Properties predicted by machine learning for possibly hypothetical materials (not first-principles results)

Calculations on ordered Ta0.75Nb0.25Zn15Si4 (space group P4/mmm, no. 123) with ML-r2SCAN yield a resistivity times mean free path along best axis of 19 ×10⁻¹⁶ Ω m². With ML-r2SCAN, we obtain for La6Y3Fe3Cu9Ni (space group P4/mmm, no. 123) a resistivity times mean free path along best axis of 16 ×10⁻¹⁶ Ω m². With ML-r2SCAN, we obtain for Ti10Ni4GeRu (space group Cmmm) a resistivity times mean free path along best axis of 14 ×10⁻¹⁶ Ω m². With ML-r2SCAN, we obtain for Hf5RhAu6 (space group Immm, no. 71) a resistivity times mean free path along best axis of 13 ×10⁻¹⁶ Ω m². Calculations on LaIrZn2 (space group Cmcm, no. 63) with ML-r2SCAN yield a resistivity times mean free path along best axis of 12 ×10⁻¹⁶ Ω m². Calculations on Sc3Lu3RuBi2 (space group P-62m, no. 189) with ML-r2SCAN yield a resistivity times mean free path along best axis of 26 ×10⁻¹⁶ Ω m². Calculations on Rh7Si (space group R-3, no. 148) with ML-r2SCAN yield a resistivity times mean free path along best axis of 7 ×10⁻¹⁶ Ω m². Calculations on Hf4ZnPAs2 (space group P-6m2, no. 187) with ML-r2SCAN yield a resistivity times mean free path along best axis of 18 ×10⁻¹⁶ Ω m². With ML-r2SCAN, we obtain for Sr2NiSiAl4 (space group Amm2, no. 38) a resistivity times mean free path along best axis of 16 ×10⁻¹⁶ Ω m². Calculations on SSbAs (space group P3m1, no. 156) with ML-r2SCAN+rVV10 yield a resistivity times mean free path along best axis of 159 ×10⁻¹⁶ Ω m². Calculations on Ac2Sb (space group I4/mmm, no. 139) with ML-r2SCAN+rVV10 yield a resistivity times mean free path along best axis of 17 ×10⁻¹⁶ Ω m². Calculations on GdAg5 (space group P6/mmm, no. 191) with ML-r2SCAN yield a resistivity times mean free path along best axis of 9 ×10⁻¹⁶ Ω m².